# Predictions of a model fitted to DFT for real and hypothetical materials

With ML-r²SCAN, we obtain for Co6PtInO (P6/mmm) a formation energy of -0.13 eV per atom.
With ML-r2SCAN+rVV10, we obtain for 2L-Pt2KS3 (remark: this method failed a lab check) a work of separation of 0.387 J/m².
With ML-r²SCAN, we obtain for Mg6ZrSc7N5 (P-1) a resistivity at 300 K of 27.5 μΩ cm.
With ML-r2SCAN with HSE06 band edges, we obtain for the Zn interstitial (Zn_i) in BaAl4S7 (Pmn21) (Δμ at the growth limit of lowest defect ΔH_f) (remark: further charges may be stable) a formation energy with Fermi level in mid gap of 1.45 eV.
With ML-r2SCAN+rVV10, we obtain for UHCl6 (P-1) a mean electron effective mass of 15.8 electron masses.
Calculations on an In0.0625Ga0.9375As/GaAs0.4375P0.5625 heterostructure grown on GaAs(110) with ML-HSE06+SOC (remark: this method failed a lab check) yield a hole barrier from the first layer into the second of 0.22 eV.
With ML-HSE06+SOC, we obtain for an In0.125Al0.375Ga0.5As0.1875Sb0.8125/Cd0.0625Mg0.9375Se heterostructure grown on AlAs0.1875Sb0.8125(110) (remark: this method failed a lab check) an electron barrier from the first layer into the second of -0.09 eV.
Calculations on Y13Mg2 (C2/m) with ML-r2SCAN, quasi-harmonic to first order yield a mean linear thermal expansion at 300 K by r2SCAN of 10.5 10⁻⁶/K.
Calculations on Na2LiLaBr6 (R3) with ML-r2SCAN+rVV10 yield a hole mass of 5.4 m_e.
With ML-r2SCAN+rVV10, we obtain for orthorhombic NiSi(001)/hexagonal Si3N4(10-10) (remark: this method failed a lab check) a work of separation of 2.77 J/m².
With ML-r²SCAN, we obtain for the neutral Ru vacancy (Vac_Ru) in Ta2V4Al3Ru3 (C2/c) (Ru-rich regime) a formation energy of 3.30 eV.
With ML-r²SCAN, we obtain for a neutral Zn vacancy in Zn3ZrS5 (P3m1) (Zn-rich) a formation energy of 2.71 eV.
Calculations on Ti16.6Ta8Zr7.4O68 glass with ML-r2SCAN+rVV10 (remark: a learned potential made the glass) yield a Young's modulus of 116 GPa.
Calculations on an InAs/In0.125Al0.875As0.375Sb0.625 heterostructure grown on GaSb(110) with ML-HSE06+SOC (remark: this method failed a lab check) yield a hole barrier from the first layer into the second of -0.12 eV.
With ML-r2SCAN+rVV10, we obtain for 1L-BiOI in contact with AuAl2(111) a unrelaxed work of separation of 0.34 J/m².
With ML-r2SCAN+rVV10, we obtain for CuCd3Cl8 (C2/m) a mean electron effective mass of 19.3 electron masses.
With ML-r²SCAN, we obtain for a SiTaV2N4(201) slab (Pmma) a surface energy of 1.85 J/m².
With ML-HSE06+SOC, we obtain for Ge/AlAs0.5625P0.4375 on AlAs0.9375P0.0625(001) (remark: this method failed a lab check) an electron barrier from the first layer into the second of -0.21 eV.
Calculations on an In0.625Al0.375P/Zn0.75Cd0.25S0.375Se0.625 heterostructure grown on GaAs(001) with ML-HSE06+SOC (remark: this method failed a lab check) yield an electron barrier from the first layer into the second of -0.43 eV.
With ML-r²SCAN, we obtain for Y2Ni3Al5 (Cmc21) a predicted band gap of 0.00 eV.
With ML-G0W0 with spin-orbit coupling, we obtain for Ra2Nb2O7 (Cm) a predicted band gap of 4.25 eV.
With ML-r²SCAN, we obtain for YAlS3 (R-3) a bulk modulus of 86 GPa.
Calculations on a substitutional Sr impurity at the Ag site (SrAg) in CaAgSb (Pnma) with ML-r2SCAN with HSE06 band edges (remark: further charges may be stable) yield a transition level above valence band (+1/0) of 0.35 eV.
With ML-r2SCAN+rVV10, we obtain for Im-3m K(110) on P42/mnm SnO2(110) (remark: this method failed a lab check) a work of separation of 1.53 J/m².